Output of a DFT surrogate for known or invented materials.

1. LaMg$_9$Pt$_2$ intermetallic (I4$_1$/amd): ML-r²SCAN lowest bulk plasmon energy 11.3 eV
2. Sc$_3$Sr$_3$PdTe$_2$ (scandium strontium palladium telluride) (I4/mmm): ML-r²SCAN volume-normalised absorption cross-section of a small spherical particle in water over 400–700 nm 21.1 μm²/μm³